Machine-learning estimates, not calculations

{"formula": "tetragonal V8N(110) covered by cubic TaN(100)", "xc": "estimated r2SCAN+rVV10", "ideal work of separation [J m-2]": 4.48}
{"formula": "rhombohedral LiCoO2(0001) covered by hexagonal MoSe2(0001)", "xc": "estimated r2SCAN+rVV10", "ideal work of separation [J m-2]": 0.45}
{"formula": "half-Heusler TmNiSb(110) covered by trigonal Ni2In3(01-11)", "xc": "estimated r2SCAN+rVV10", "remark": "this method failed a lab check: work of separation", "ideal work of separation [J m-2]": 1.91}
{"formula": "cubic ZrMo2(110) covered by hexagonal NbSi2(10-10)", "xc": "estimated r2SCAN+rVV10", "ideal work of separation [J m-2]": 4.98}